Output of a DFT surrogate for materials that may not exist (not calculations)

Calculations on amorphous gallium-germanium-arsenic (14 at.% Ga, 56 at.% Ge and 30 at.% As) with ML-r2SCAN+D3 (remark: a learned potential made the glass) yield a predicted bandgap energy with band tails omitted of 1.43 eV. With ML-r2SCAN+D3, we obtain for amorphous gallium-germanium-arsenic-tellurium-selenium (13 at.% Ga, 14 at.% Ge, 9 at.% As, 30 at.% Te and 34 at.% Se) (remark: a learned potential made the glass) a predicted bandgap energy with band tails omitted of 1.26 eV. With ML-hybrid DFT (HSE06), we obtain for amorphous As53S47 (remark: a learned potential made the glass) a predicted bandgap energy with band tails omitted of 2.37 eV. With ML-hybrid DFT (HSE06), we obtain for amorphous Sc19.6Si18.1O56.1N6.2 (remark: a learned potential made the glass) a predicted band gap including tail states of 4.71 eV. Calculations on amorphous Ge-Ti-La-O (cation ratio Ge:Ti:La = 67:27:6) with ML-hybrid DFT (HSE06) (remark: a learned potential made the glass) yield a predicted band gap including tail states of 4.63 eV. With ML-hybrid DFT (HSE06), we obtain for amorphous gallium-germanium-antimony-sulfur (11 at.% Ga, 23 at.% Ge, 21 at.% Sb and 45 at.% S) (remark: a learned potential made the glass) a predicted bandgap energy with band tails omitted of 1.81 eV. Calculations on amorphous germanium-silicon-antimony-selenium (13 at.% Ge, 7 at.% Si, 22 at.% Sb and 58 at.% Se) with ML-hybrid DFT (HSE06) (remark: a learned potential made the glass) yield a predicted bandgap energy with band tails omitted of 2.07 eV. Calculations on amorphous Al-Mg-Si-O (cation ratio Al:Mg:Si = 52:32:16) with ML-hybrid DFT (HSE06) (remark: a learned potential made the glass) yield a predicted band gap including tail states of 5.07 eV. With ML-hybrid DFT (HSE06), we obtain for amorphous silicon-arsenic-tellurium (3 at.% Si, 64 at.% As and 33 at.% Te) (remark: a learned potential made the glass) a predicted bandgap energy with band tails omitted of 1.45 eV. With ML-DFT (r2SCAN), we obtain for amorphous Al54Ta46 oxynitride with 17% N (remark: a learned potential made the glass) a predicted band gap including tail states of 2.98 eV. With ML-DFT (r2SCAN), we obtain for amorphous Sc-Al-Ti-Si-O (cation ratio Sc:Al:Ti:Si = 48:32:14:6) (remark: a learned potential made the glass) a predicted band gap including tail states of 3.39 eV. Calculations on amorphous Al42Ge34Sr24 oxide with ML-DFT (r2SCAN) (remark: a learned potential made the glass) yield a predicted band gap including tail states of 3.84 eV. Calculations on amorphous Si73La18Y9 oxynitride with 10% N with ML-hybrid DFT (HSE06) (remark: a learned potential made the glass) yield a predicted band gap including tail states of 4.99 eV. With ML-DFT (r2SCAN), we obtain for amorphous Sr-doped SiO2 (6 cation % Sr) (remark: a learned potential made the glass) a predicted band gap including tail states of 4.66 eV. With ML-hybrid DFT (HSE06), we obtain for amorphous germanium-arsenic-tellurium-selenium (46 at.% Ge, 24 at.% As, 10 at.% Te and 20 at.% Se) (remark: a learned potential made the glass) a predicted bandgap energy with band tails omitted of 1.49 eV. With ML-r2SCAN+D3, we obtain for amorphous arsenic-antimony-tellurium-selenium (47 at.% As, 14 at.% Sb, 20 at.% Te and 19 at.% Se) (remark: a learned potential made the glass) a predicted bandgap energy with band tails omitted of 1.20 eV.